Values estimated by a neural network (not simulated directly):

[ML-r2SCAN meta-GGA] NdBiO4 [Pna21]: stiffness matrix element C12 = 87 GPa
[ML-r2SCAN meta-GGA] Ca10Ga3Fe2Rh10 [Pm-3m]: stiffness matrix element C12 = 54 GPa
[ML-r2SCAN meta-GGA] Ni9AuGe2 [P4/mmm]: stiffness matrix element C12 = 171 GPa
[ML-r2SCAN+rVV10] Sr5Ca5Ir5Pt2Au3 [F-43m]: stiffness matrix element C12 = 54 GPa
[ML-r2SCAN meta-GGA] Ti3Os3SiP2 [P-62m]: stiffness matrix element C12 = 172 GPa
[ML-r2SCAN meta-GGA] Ta2FeZnSn2 [I-42d]: stiffness matrix element C12 = 99 GPa
[ML-r2SCAN+U] ZnCoO2 [R-3m]: stiffness matrix element C12 = 136 GPa
[ML-r2SCAN meta-GGA] Sc2Ni2GaBi [I-42d]: stiffness matrix element C12 = 61 GPa
[ML-r2SCAN meta-GGA] La2Ni5Ga3 [Ibam]: stiffness matrix element C12 = 80 GPa
[ML-r2SCAN meta-GGA] Mg4In3Si [P4/mmm]: stiffness matrix element C12 = 37 GPa
[ML-r2SCAN meta-GGA] Sr2PtN2 [C2/m]: stiffness matrix element C12 = 43 GPa
[ML-r2SCAN meta-GGA] TiAl9Ga2 [P4/mmm]: stiffness matrix element C12 = 72 GPa